Machine-learning estimates, not calculations

Formula & Space group & Case & Method & Result \\
\hline
4H-silicon carbide & - & $\mathrm{Ti_{Si}}$–$\mathrm{K_{i}}$ center & ML-estimated DFT-HSE06 & complex binding energy for $\mathrm{Ti_{Si}}^{0}$ + $\mathrm{K_{i}}^{+1}$ -> ($\mathrm{Ti_{Si}}$–$\mathrm{K_{i}}$)$^{+1}$ (positive means attraction) 0.39 eV \\
monoclinic HfO2 & P21/c & Si on Hf's site next to interstitial Ni & ML-estimated DFT-HSE06 & complex binding energy for $\mathrm{Si_{Hf}}^{0}$ + $\mathrm{Ni_{i}}^{0}$ -> ($\mathrm{Si_{Hf}}$–$\mathrm{Ni_{i}}$)$^{0}$ (positive means attraction) 1.39 eV \\